# Values estimated by a neural network for possibly hypothetical materials

ML-r²SCAN+rVV10 predicts that the (10-14) surface of LaPr3C6N12 (R-3c) has a surface formation energy of 0.7 J/m².